Surrogate-model predictions

When a Li–Y defect pair (Li_{i}–Y_{Zr}) in monoclinic zirconia is calculated with ML-predicted HSE06, the binding energy (> 0 is attractive) for Fermi energy at mid-gap is 0.29 eV.
When O-vacancy-assisted migration of O-site As in corundum alumina (+1 charge state) is calculated with ML-r2SCAN, the migration barrier is 2.78 eV.